Machine-learning estimates, not calculations

According to surrogate r2SCAN+rVV10, tungsten trioxide (001) covered by MgAu(100) (remark: this method failed a lab check: work of separation) has a W$_{sep}$ of 1.63 J/m2.

According to surrogate r2SCAN+rVV10, titanium nickel tin (110) covered by cesium bromide (100) has a W$_{sep}$ of 0.81 J/m2.

At the surrogate r2SCAN+rVV10 level, Cc Cu2SiS3(010) on C2/c LiTa3O8(110) shows a W$_{sep}$ of 0.68 J/m2.

At the surrogate r2SCAN+rVV10 level, P4/nmm ZrSiSe(001) on Cmcm Nb2B3(010) shows a W$_{sep}$ of 2.04 J/m2.

According to surrogate r2SCAN+rVV10, calcium fluoride (111) covered by Nb$_{2}$Se(100) (remark: this method failed a lab check: work of separation) has a W$_{sep}$ of 0.56 J/m2.

At the surrogate r2SCAN+rVV10 level, the gallium(010)–hafnium oxide (111) (baddeleyite type) interface (remark: this method failed a lab check: a work of adhesion's change between two substrates) shows a W$_{sep}$ of 0.67 J/m2.

According to surrogate r2SCAN+rVV10, scandium monosilicide (010) covered by aluminum(100) has a W$_{sep}$ of 1.85 J/m2.

According to surrogate r2SCAN+rVV10, V$_{3}$Sb(111) covered by TaNi$_{2}$(110) has a W$_{sep}$ of 4.01 J/m2.

At the surrogate r2SCAN+rVV10 level, the nickel monoaluminide (110)–titanium disilicide (010) (C54 type) interface (remark: this method has passed no lab check, and failed one on pairs that react) shows a W$_{sep}$ of 2.83 J/m2.

According to surrogate r2SCAN+rVV10, HgCdO$_{2}$(100) covered by zinc-blende boron nitride (110) has a W$_{sep}$ of 1.46 J/m2.

At the surrogate r2SCAN+rVV10 level, palladium(111) covered by yttrium tetraboride (100) shows a W$_{sep}$ of 3.58 J/m2.

According to surrogate r2SCAN+rVV10, indium monoselenide (0001) (P$\bar{6}$m2) covered by LuPd(100) (remark: this method failed a lab check: work of separation) has a W$_{sep}$ of 2.26 J/m2.

According to surrogate r2SCAN+rVV10, P63/mmc CuScO2(11-20) on Cmme Pb2OClF(010) has a W$_{sep}$ of 0.56 J/m2.

According to surrogate r2SCAN+rVV10, Im-3m W(110) on I-42d AgInTe2(001) (remark: this method failed a lab check: work of separation) has a W$_{sep}$ of 2.37 J/m2.

At the surrogate r2SCAN+rVV10 level, Rh(111) on CaMoO4(001) (scheelite structure) (remark: this method failed a lab check: a work of adhesion's change between two substrates) shows a W$_{sep}$ of 1 J/m2.

According to surrogate r2SCAN+rVV10, Fm-3m LiBr(100) on Pa-3 PtP2(100) has a W$_{sep}$ of 0.53 J/m2.

According to surrogate r2SCAN+rVV10, Fm-3m InTe(111) on P63/mmc Ti3Al(0001) has a W$_{sep}$ of 2.14 J/m2.

According to surrogate r2SCAN+rVV10, HfIr$_{3}$(100) covered by zirconium silicon selenide (001) has a W$_{sep}$ of 2.01 J/m2.

According to surrogate r2SCAN+rVV10, RbPrSe$_{2}$(0001) covered by potassium chloride (100) has a W$_{sep}$ of 0.23 J/m2.

According to surrogate r2SCAN+rVV10, Hf$_{3}$Si$_{2}$(110) covered by dicobalt boride (110) has a W$_{sep}$ of 4.91 J/m2.

According to surrogate r2SCAN+rVV10, the ruthenium(0001)–anti-anatase-structured dimolybdenum nitride (100) interface (remark: this method has passed no lab check, and failed one on pairs that react) has a W$_{sep}$ of 4.32 J/m2.

According to surrogate r2SCAN+rVV10, YRh$_{2}$(110) covered by TiIr$_{3}$(110) has a W$_{sep}$ of 5.16 J/m2.

According to surrogate r2SCAN+rVV10, PtSn(10$\bar{1}$1) covered by dimolybdenum nitride (100) has a W$_{sep}$ of 2.89 J/m2.

According to surrogate r2SCAN+rVV10, PtTe(0001) covered by ScRh$_{3}$(111) has a W$_{sep}$ of 2.04 J/m2.

According to surrogate r2SCAN+rVV10, Be(0001) on YSi(010) (CrB structure) (remark: this method has passed no lab check, and failed one on pairs that react) has a W$_{sep}$ of 2.22 J/m2.

According to surrogate r2SCAN+rVV10, I4/mmm MoSi2(101) on Pm-3m LiTl(100) has a W$_{sep}$ of 1.9 J/m2.

At the surrogate r2SCAN+rVV10 level, copper(100) covered by titanium digermanide (001) shows a W$_{sep}$ of 2.86 J/m2.

According to surrogate r2SCAN+rVV10, strontium fluoride (111) covered by chromium triiodide (0001) has a W$_{sep}$ of 0.21 J/m2.

At the surrogate r2SCAN+rVV10 level, MnPd(001) covered by Cu$_{6}$Sn$_{5}$(110) shows a W$_{sep}$ of 2.78 J/m2.

According to surrogate r2SCAN+rVV10, Cmmm Nb5B6(010) on Fm-3m Ir(100) has a W$_{sep}$ of 6.05 J/m2.

At the surrogate r2SCAN+rVV10 level, tungsten ditelluride (001) covered by HfRu(110) shows a W$_{sep}$ of 1.64 J/m2.

At the surrogate r2SCAN+rVV10 level, cubic zinc sulfide (110) covered by iron platinum (001) (remark: this method failed a lab check: work of separation) shows a W$_{sep}$ of 1.87 J/m2.